# A fitted model's guesses for real and hypothetical materials (not first-principles results)

At the ML-r2SCAN with HSE06 band edges level, VGe2 on CdS(000-1) (remark: this method failed a lab check) shows a Schottky barrier Φ_n of 0.33 eV. According to ML-r2SCAN with HSE06 band edges, V₂Ga₅ deposited on InAlAs₂(110) (remark: this method failed a lab check) has a Schottky barrier Φ_n of 0.55 eV. According to ML-r2SCAN with HSE06 band edges, VAu₂ deposited on β-Ga₂O₃(100) (remark: this method failed a lab check) has a Schottky barrier Φ_n of 0.56 eV. At the ML-r2SCAN with HSE06 band edges level, TiSi₂ deposited on SiGe(100) (remark: this method failed a lab check) shows a Schottky barrier Φ_n of 0.64 eV.